Within ML-r²SCAN with HSE06 band edges, a Mn substitutional on La in Ag5LaBa2S6 (C2/m) (remark: further charges may be stable) is found to have a transition level above valence band (0/-1) of 0.43 eV.
A Fe substitutional on Sc in Sc2Si2O7 (Fd-3m) was studied in ML-DD-RSH-CAM (remark: further charges may be stable), where its transition level above valence band (0/-1) equals 3.51 eV.
Na on Zn's site in Na2ZnGeTe4 (I-4) was studied in ML-HSE06 (remark: further charges may be stable), where its transition level above valence band (0/-1) equals 0.19 eV.
A Ga interstitial in AlGaBaO4 (C2) was studied in ML-HSE06 (remark: further charges may be stable), where its transition level above valence band (0/-1) equals 4.67 eV.
Rb on As's site in RbTh2(AsO4)3 (C2/c) was studied in ML-HSE06 (remark: further charges may be stable), where its transition level above valence band (0/-1) equals 2.32 eV.
A Mn substitutional on Al in Al2O3 (R-3c) was studied in ML-r²SCAN with HSE06 band edges (remark: further charges may be stable), where its transition level above valence band (0/-1) equals 4.26 eV.
Within ML-r²SCAN with HSE06 band edges, Co on Ta's site in Bi7Ta3O18 (P1) (remark: further charges may be stable) is found to have a transition level above valence band (0/-1) of 0.57 eV.
Within ML-r²SCAN+rVV10 with HSE06 band edges, an O substitutional on Sb in ScSbTe3 (Pnma) (remark: further charges may be stable) is found to have a transition level above valence band (0/-1) of 0.13 eV.